Approximate values from a learned model for materials that may not exist.

Q: What does ML-r2SCAN give for ZnNiLa3 (C2/m)?
A: The elastic constant C44 is 16.1 GPa.